Estimates, from a fitted model

# ML-estimated low-frequency dielectric constant; ML-estimated volume per atom [Å^3]; ML-estimated point of fusion [kelvin]; ML-estimated energy gap [electronvolts]
Tl0.2Cs0.8H = 11 28.4 640 3.1
LaB4ClO7.2S0.8 = 6.7 13.46 1300 6.0
Cs3GdO12Se3 = 7.4 19.24 1000 4.8
Pb0.89Ca0.11TiO3 [P4mm, no. 99] = 150 12.84 1400 3.6
B6 Mg4 O13 [I-43m, no. 217] = 6.3 8.98 1800 7.7
Nb1 O6 Sc1 Zn2 = 23 11.24 1900 3.9
Ca4 Ce1 O13 Pr2 Sb3 = 17 15.79 1600 2.7
Br3 Ga1 O9 = 7.7 14.77 560 4.8